Estimated by a model fitted to DFT

Calculations on the Sn_C-F_i complex in 3C-SiC with ML-predicted HSE06 yield a charge-conserving binding energy for Sn_C(+1) + F_i(-1) → Sn_C–F_i(0) of 1.24 eV.
Calculations on the nearest-neighbour pair of Te on the O sublattice and the Sn_In substitutional defect in c-In2O3 with ML-predicted HSE06 yield a binding energy in the neutral charge state of 0.07 eV.